Machine-learning estimates, not calculations

According to ML-estimated HSE06, the As_O-B_Hf complex in baddeleyite-type HfO2 has a binding energy of the pair in charge state 0 of 2.74 eV.

At the ML-HSE06 level, Mg at a Ce site paired with Sr substituting for Ce in fluorite CeO2 (remark: shallow levels aren't counted) shows a ε(-2/-4) − E_V of 1.56 eV.

At the ML-predicted HSE06 level, a complex of B replacing an Al atom and Hf in place of one Al atom in α-Al2O3 shows a binding energy (positive if they attract) (B_Al(-2) + Hf_Al(-1) → B_Al–Hf_Al(-3)) of 2 eV.

At the estimated HSE06 level, the P_Ge-Cu_i pair in germanium (remark: shallow levels aren't counted) shows a +2/0 ionization level above the VBM of 0.53 eV.

According to ML-HSE06, substitutional Ti on the C sublattice beside B at a C site in C (Fd-3m) (remark: shallow levels aren't counted) has a transition level above valence band (0/-1) of 2.9 eV.

According to ML-predicted HSE06, a vacancy left by a missing Si atom and Sn on the C sublattice on neighbouring sites in 4H-SiC (remark: shallow levels aren't counted) has a position of the -1/-2 level above the VBM of 2.42 eV.

At the ML-HSE06 level, a single W atom replacing Zr immediately neighbouring the Hf-on-Zr substitution in m-ZrO2 (remark: shallow levels aren't counted) shows a transition level above valence band (+1/0) of 3.51 eV.

At the ML-estimated r2SCAN level, interstitial Al diffusion in GaAs (F-43m) (zinc-blende, charge -1) shows a migration barrier of 1.08 eV.

According to estimated r2SCAN, Pd in interstitial configuration [+2] in BN (zinc-blende) has a hopping barrier for long-range diffusion of 2.01 eV.

According to ML-estimated HSE06, a complex of Ag replacing an Y atom and Ti substituting for Y in bixbyite Y2O3 has a binding energy (attraction positive) for Ag_Y(-1) + Ti_Y(+1) → Ag_Y–Ti_Y(0) of 0.72 eV.

According to estimated HSE06, a complex of the As_O substitutional defect and Li occupying one Zn site at nearest-neighbour separation in wurtzite ZnO (P63mc) (remark: shallow levels aren't counted) has a transition level above valence band (0/-1) of 1.68 eV.

At the surrogate r2SCAN level, Sn(i) carrying total charge +2 in zinc-blende AlAs shows a migration energy of 1.4 eV.

According to surrogate HSE06, a complex of a hydrogen atom at an interstitial site and an extra, interstitial manganese atom in c-Si has a binding energy of the pair in charge state 0 of 1.9 eV.

According to ML-estimated HSE06, the nearest-neighbour configuration of the Mn_i defect and La on the Ga sublattice in wurtzite GaN (remark: shallow levels aren't counted) has a ε(+1/0) − E_V of 2.39 eV.

According to ML-predicted HSE06, zirconium in place of one indium atom beside sulfur in place of one oxygen atom in bixbyite In2O3 (Ia-3) has a binding energy of the complex formed via S_O(0) + Zr_In(+1) → S_O–Zr_In(+1) of -0.25 eV.

At the ML-predicted HSE06 level, F on the As sublattice next to Hf on the B sublattice in cubic BAs (F-43m) shows a binding energy (positive if they attract) (between neutral defects) of 2.76 eV.

At the ML-predicted HSE06 level, Li on Al's site next to interstitial N in wurtzite AlN (remark: shallow levels aren't counted) shows a 0/-1 level, VBM-referenced of 1.96 eV.

According to ML-estimated HSE06, F on O's site next to Na on Ga's site in β-Ga2O3 has a binding energy (Fermi level at the conduction band's bottom) of 1.59 eV.

According to ML-predicted HSE06, the 0 state of C substituting N and migrating via a N vacancy in Si2N2O (orthorhombic) has a hopping barrier for long-range diffusion of 4.74 eV.

According to surrogate HSE06, the F_O-Ni_i complex in wurtzite BeO (remark: shallow levels aren't counted) has a ε(-1/-3) above the valence band maximum of 8.78 eV.

At the surrogate HSE06 level, C on the Ga sublattice and the Te-on-P substitution side by side in cubic GaP (remark: shallow levels aren't counted) shows a +1/0 level below the conduction band minimum of 1.28 eV.

According to ML-HSE06, Al on Mo's site next to Re on Mo's site in 2H-MoS2 (remark: shallow levels aren't counted) has a location of ε(-1/-2) above the valence band edge of 0.67 eV.

At the surrogate HSE06 level, a complex of interstitial Fe and interstitial O in hexagonal La2O3 (P-3m1) (remark: shallow levels aren't counted) shows a transition level above valence band (+4/+3) of 0.88 eV.

At the ML-estimated r2SCAN level, Ti-site S with an adjacent Ti vacancy in TiC (rock-salt) shows a migration barrier of 4.84 eV.